Surrogate-model predictions

ML-predicted r2SCAN+rVV10 gives orthorhombic PtGe(011) deposited on rhombohedral RbDyO2(0001) (remark: this method failed a lab check: work of separation) a work of separation of 0.56 J/m².
ML-predicted r2SCAN+rVV10 predicts that P6/mmm NdGa2(10-11) on Fm-3m Pd(111) has a work of separation of 3.71 J/m².